Estimates, from a fitted model

For each compound: ML-estimated highest zone-centre phonon frequency [meV]; ML-estimated linear thermal expansivity [10⁻⁶/K]; ML-estimated rigidity [GPa]
CoLiS2: 52.5 14 34
K2CoW2O8: 119 16 27
ScCBr7: 108 30 5.0
GdNbSe4: 33.6 11 26
S3N (Pm-3m, No. 221): 122 26 7.8
PbCoLa7O13: 78.2 12 50
LaFe0.89Ni0.11O3: 81.7 10 75
R-3m Mg2SBr2: 44.6 23 19
HfKGe2O6: 112 6.8 45
WAgNO5: 169 18 16
K3BH4F10: 250 36 7.7
CaSi2Ni6Ge3O17: 116 9 80
Cs2Na0.08Li0.92AuCl6: 45.2 40 8.0
Ga17Na2Rb: 32.5 22 23
GaSbTe3: 27.2 14 14
Mn0.2Fe0.8TeS3: 53.1 16 19